Estimates, from a fitted model

For each compound: ML-estimated band gap [eV]; ML-estimated thermal conductivity k [W m⁻¹ K⁻¹]
BeCu2SnTe4: 0.85 3.73
RbGaSe2: 2.71 1.47
CsYb2Cu3Te5: 0.82 0.77
BeCu2BaSe4 (I-4): 1.50 1.09
ErAgSe0.3S1.7: 2.24 0.70
ZrSe0.08S1.92: 1.74 6.1
GaAg5Se4: 1.02 0.291
TlGeI3: 1.83 0.321
Li3LaSb2: 0.57 2.43
TlLi0.06Ag0.94S: 1.21 0.318
LiZnTe0.01P0.99Se4: 2.40 1.84
Ca2FeN1.7S0.3: 1.13 4.32
Mg0.88Zn0.12S: 4.65 2.89
Li3NbV2O9 (Pnma): 2.93 2.42
LaCd2.85Mg0.15P3: 0.83 2.17
La4SnS4 (P63mc): 0.70 1.07